Machine-learning estimates, not calculations

VSi-terminated V3Si (001) (A15 structure)/V (110) interface by surrogate r2SCAN+rVV10 (remark: this method has passed no lab check, and failed one on pairs that react) -> interface separation energy 5.18 J/m2
Zr2Ni (110) [I4/mcm]/HfTe2 (0001) [P-3m1] interface by surrogate r2SCAN+rVV10 -> work of separation per unit area 1.72 J/m2
NdS (100) [Fm-3m]/LuPO4 (110) [I41/amd] interface by surrogate r2SCAN+rVV10 (remark: this method failed a lab check: work of separation) -> work of separation per unit area 0.84 J/m2
Fm-3m Ca(100) on P-3m1 Mg3Sb2(0001) by surrogate r2SCAN+rVV10 (remark: this method failed a lab check: work of separation) -> work of separation per unit area 1.45 J/m2